Surrogate-model predictions

When cubic YPd3(100) covered by face-centered cubic Pt(100) is calculated with estimated r2SCAN+rVV10, the ideal work of separation is 4.89 J/m^2.

We ran estimated r2SCAN+rVV10 on P63/mmc Tc(0001) on R-3 SbI3(01-12) (remark: this method failed a lab check: work of separation) and found that its ideal work of separation is 2.03 J/m^2.

We ran estimated r2SCAN+rVV10 on the interface between Al(001) and CaMoO4(001) (scheelite type) (remark: this method failed a lab check: a work of adhesion's change between two substrates) and found that its ideal work of separation is 0.92 J/m^2.

When hexagonal CaAgP(10-10) covered by pyrochlore Bi2Ru2O7(111) is calculated with estimated r2SCAN+rVV10 (remark: this method failed a lab check: work of separation), the ideal work of separation is 1.98 J/m^2.

When orthorhombic Cu3Sn(100) covered by α-Co2Si(001) is calculated with estimated r2SCAN+rVV10, the ideal work of separation is 2.96 J/m^2.

We ran estimated r2SCAN+rVV10 on the interface between Be(0001) and CaZrO3(001) (orthorhombic perovskite type) (remark: this method failed a lab check: a work of adhesion's change between two substrates) and found that its ideal work of separation is 1.24 J/m^2.

When tetragonal Ca4As2O(001) covered by hexagonal BaAg5(10-10) is calculated with estimated r2SCAN+rVV10 (remark: this method failed a lab check: work of separation), the ideal work of separation is 0.99 J/m^2.

We ran estimated r2SCAN+rVV10 on P-6m2 MoC(10-10) on P63/mmc Be(0001) and found that its ideal work of separation is 4.52 J/m^2.

When body-centered cubic Mo(100) covered by face-centered cubic Th(100) is calculated with estimated r2SCAN+rVV10, the ideal work of separation is 3.87 J/m^2.

We ran estimated r2SCAN+rVV10 on orthorhombic RuGa2(111) covered by cubic FeNi3(110) (remark: this method failed a lab check: work of separation) and found that its ideal work of separation is 3.2 J/m^2.

When monoclinic Ga2O3(100) covered by cubic YB6(110) is calculated with estimated r2SCAN+rVV10 (remark: this method failed a lab check: work of separation), the ideal work of separation is 1.36 J/m^2.

We ran estimated r2SCAN+rVV10 on orthorhombic ScAlN2(010) [wurtzite (10-10)] covered by CrSi2-type NbGe2(10-11) (remark: this method failed a lab check: work of separation) and found that its ideal work of separation is 1.86 J/m^2.

When tetragonal FeGa3(001) covered by rhombohedral CuRhO2(01-12) is calculated with estimated r2SCAN+rVV10, the ideal work of separation is 2.1 J/m^2.

We ran estimated r2SCAN+rVV10 on cubic Tl2PtCl6(111) covered by hexagonal CaIn2P2(0001) and found that its ideal work of separation is 1.08 J/m^2.

When tetragonal TiH2(101) covered by orthorhombic Pd2B(101) is calculated with estimated r2SCAN+rVV10, the ideal work of separation is 2.37 J/m^2.

When cubic Rb2Se(111) covered by tetragonal Mo5Ge3(110) is calculated with estimated r2SCAN+rVV10 (remark: this method failed a lab check: work of separation), the ideal work of separation is 0.47 J/m^2.